Estimates, from a fitted model

For each compound: ML-estimated thermal conductivity [W/(m K)]; ML-estimated ΔH_f [eV/atom]
P3Sr1.5Au0.5 | 1.85, -0.86
Mn2Cu3 | 35.2, 0.01
Cu0.75Ag0.18Li0.02InTe2 | 1.76, -0.33
LaAlS3 | 1.66, -1.94
Rb3Bi2Cl9 | 0.375, -1.58
Dy3GaSe6 | 1.04, -1.76
ZrO5 | 3.43, -1.89
H6Hf2S7 | 2.28, -0.79
Cs0.85Rb0.15O1.87 | 0.78, -1.00
Zr3.93Eu0.07Bi3 | 4.00, -0.60
Cd0.51Hg0.49Te | 1.26, -0.33
Zn3ORu4 | 27.6, -0.35
Cd0.36Mn0.64Te | 1.75, -0.50
KTiF3 | 3.24, -3.20
GdMg2Ni5Sb3 | 14.5, -0.51
GaSbTe0.15 | 7.6, -0.23
La3B5O12 | 4.86, -3.26
SrMg(CO3)2 | 3.14, -2.43
RbK3PbO4 | 1.16, -1.47
Mg3Al2Si3Se12 | 1.13, -1.01
Sr3Os2O7 | 5.8, -2.23
Rb4CaGe3O9 | 1.37, -2.21
Nd3Fe5S12 | 2.31, -1.26
Yb2Ga2FeAg2S8 | 1.29, -1.14
Hg2SiS4 [Pnma] | 0.72, -0.50
Cr2Cd0.92Hg0.08Se4 | 2.66, -0.72
KLi15TmSb3O17 | 2.43, -2.23
NbB0.6975Cu0.2325 | 35.8, -0.57
Nd2Ti2S7 | 0.83, -1.89
Ti2.95Sn0.05N3.71O0.22 | 6.8, -1.66
SrMg2Bi2 [P-3m1] | 3.72, -0.68
Nd4Zn2Sn | 2.10, -0.51